{"compound": "RaBaSiS2O12", "space_group": "C2/c", "method": "ML-r2SCAN+rVV10", "shear modulus μ [GPa]": 23.3}
{"compound": "BaIr2Pt3", "space_group": "Cmcm", "method": "ML-DFT-r2SCAN", "predicted energy band gap [eV]": 0.00}
{"compound": "Mo2Ni3Ga6Cr16Hf3(130) surface", "space_group": "Cmcm", "method": "ML-DFT-r2SCAN", "electron work function [eV]": 4.12}
{"compound": "In4Ga2Si3Se15", "space_group": "P1", "method": "ML-DFT-r2SCAN", "κL (avg., isotopically pure, 300 K, r2SCAN-BTE) [W/(m·K)]": 1.78}
{"compound": "TaInN2", "space_group": "I-42d", "system": "O_N", "method": "ML-r2SCAN with HSE06 band edges", "remark": "further charges may be stable", "(+/0) thermodynamic transition level above the valence band edge [eV]": 1.41}
{"compound": "RbKGa2Sb8", "space_group": "P2", "system": "temperature: 300", "method": "ML-r2SCAN+rVV10", "κL (avg., isotopically pure, 300 K, r2SCAN-BTE) [W/(m·K)]": 0.80}
{"compound": "ScVO4 (scandium vanadate)", "space_group": "Cmcm", "system": "Cl_O", "method": "ML-r2SCAN with HSE06 band edges", "remark": "further charges may be stable", "(+/0) thermodynamic transition level above the valence band edge [eV]": 3.18}
{"compound": "amorphous Te60Si34Al6 oxide", "method": "ML-r2SCAN with HSE06's shift", "remark": "a learned potential made the glass; this method failed a lab check", "predicted band gap energy by the Tauc method [eV]": 3.75}